These calculated values have been blurred a little, so none is exact

[approximate r2SCAN] niobium, Mo–vacancy pair moving on the Nb sublattice: migration barrier (in all three dimensions) = 1.21 eV
[approximate r2SCAN] monoclinic hafnium oxide, Zrᵢ migration, q = +4: migration barrier (along [1 0 0]) = 2.39 eV
[approximate r2SCAN] TiSi2 (Fddd), Au migration by the vacancy mechanism, C54, on Ti's site, paired with a vacancy of Ti: migration barrier (along [0 1 1]) = 4.48 eV
[approximate r2SCAN] gallium nitride, Zrᵢ migration, q = +2: migration barrier (within the (0 0 1) plane) = 2.37 eV
[approximate HSE06] ordered zinc-blende In₀.₅Ga₀.₅As, Cᵢ migration, q = 0, unpaired electrons: 2 (remark: The search reached its limit of time before it had tried every likely hop, so a lower path is likelier than usual; In r2SCAN, with 0 unpaired electrons, a form that isn't compact lies up to 0.2 eV below the one that the barrier counts from; In r2SCAN, at the highest saddle, a mostly filled level lies 0.22 eV above the host's conduction edge, so with that method's gap the defect may not hold this charge there; In HSE06 the form with 0 unpaired electrons is 0.08 eV lower, and its own barrier is 0.68 eV): migration barrier (within the (0 0 1) plane) = 0.35 eV
[approximate r2SCAN] ZnO (P63mc), Pt migration by the interstitial mechanism, wurtzite, charge +1, unpaired electrons: 1: migration barrier (within the (0 0 1) plane) = 0.23 eV
[approximate r2SCAN] rutile titanium dioxide, Fᵢ migration, q = +1 (remark: At the highest saddle the closed shell isn't the lowest electronic state): migration barrier (along [1 -1 0]) = 2.47 eV
[approximate r2SCAN] bixbyite indium oxide, Hfᵢ migration, q = +4 (remark: In r2SCAN a form with the displaced host atom further from the guest, or the host further rearranged, lies up to 0.9 eV below the lowest compact form): migration barrier (in all three dimensions) = 1.71 eV